Surrogate-model predictions

At the ML-estimated r2SCAN+rVV10 level, the YAg (110)/ThCl4 (101) interface (remark: this method failed a lab check: work of separation) shows an interface separation energy of 0.81 J m⁻².

At the ML-estimated r2SCAN+rVV10 level, the TiGa3 (001)/YScO3 (100) interface (remark: this method failed a lab check: work of separation) shows an interface separation energy of 1.62 J m⁻².